Output of a DFT surrogate for materials that may not exist (not calculations).

[ML-r²SCAN, against HSE06's band edges] Be2TeS (space group Pna21), Sn on S's site: defect's deepest level, from the nearer band edge = 1.51 eV